Estimated by a model fitted to DFT

hexagonal germanium(IV) oxide, Te–O defect pair (Te<sub>O</sub>–O<sub>i</sub>)
functional: estimated DFT-HSE06
association energy (neutral pair from neutral constituents, positive means attraction): 1.68 eV

baddeleyite-type hafnium(IV) oxide, N–vacancy defect pair (N<sub>O</sub>–V<sub>O</sub>)
functional: ML-estimated DFT-HSE06
association energy ((N<sub>O</sub>-V<sub>O</sub>)<sup>•••••••</sup> from N<sub>O</sub><sup>•••••</sup> + V<sub>O</sub><sup>••</sup>, positive means attraction): -1.41 eV

β-Si3N4 (space group P63/m), Si on N's site next to interstitial Fe
functional: ML-estimated DFT-HSE06
association energy ((Si<sub>N</sub>-Fe<sub>i</sub>)<sup>×</sup> from Si<sub>N</sub>′ + Fe<sub>i</sub><sup>•</sup>, positive means attraction): 1.84 eV

sinoite (disilicon dinitride oxide), Be–H defect pair (Be<sub>i</sub>–H<sub>i</sub>)
functional: ML-estimated DFT-HSE06
association energy (neutral pair from neutral constituents, positive means attraction): 2.28 eV

gallium mononitride, Si–vacancy defect pair (Si<sub>Ga</sub>–V<sub>N</sub>)
functional: surrogate DFT-HSE06
association energy (neutral pair from neutral constituents, positive means attraction): 0.3 eV

beta-Ga2O3 (space group C2/m), vacancy of Ga next to interstitial Cr
functional: estimated DFT-HSE06
association energy ((V<sub>Ga</sub>-Cr<sub>i</sub>)<sup>••</sup> from V<sub>Ga</sub>′ + Cr<sub>i</sub><sup>•••</sup>, positive means attraction): 4.19 eV

ordered Hf<sub>0.5</sub>Zr<sub>0.5</sub>O<sub>2</sub> (space group Pc), B–N defect pair (B<sub>Hf</sub>–N<sub>i</sub>), ordered mixed crystal
functional: estimated DFT-HSE06
association energy (Fermi energy at mid-gap, positive means attraction): 1.33 eV

4H-carborundum (space group P6<sub>3</sub>mc), Zn–vacancy defect pair (Zn<sub>C</sub>–V<sub>Si</sub>)
functional: ML-estimated DFT-HSE06
association energy (Fermi energy at the conduction band edge, positive means attraction): 0.68 eV